Learned estimates of DFT results for possibly hypothetical materials (not calculations):

formula  space group  system  method  remark  result
Cu3Ca2S5  Cmmm  -  ML-DFT (r2SCAN)  without LO-TO splitting  highest zone-center phonon 371 cm⁻¹
AlV2(211) slab  I4/mcm  -  ML-DFT (r2SCAN)  -  work function 4.30 eV
Ta10Ge5Sb5Te8S12  P-3m1  -  ML-hybrid DFT (HSE06)  -  estimated band gap 0.00 eV
Pt(001) coating on C(110) (diamond type)  -  -  ML-r2SCAN+rVV10 with HSE06 band edges  -  electron barrier 3.99 eV
PbBaGeO4(310) slab  P2_12_12_1  -  ML-DFT (r2SCAN)  -  ionization energy 5.68 eV
Mg(BC4N4)2·6H2O  P-1  -  ML-hybrid DFT (HSE06)  -  estimated band gap 6.33 eV
AlGa4Cu3Sr2  P-4m2  -  ML-DFT (r2SCAN)  -  formation energy -0.36 eV per atom
Sr3Pt4  Immm  (010) surface  ML-DFT (PBEsol)  -  work function 2.73 eV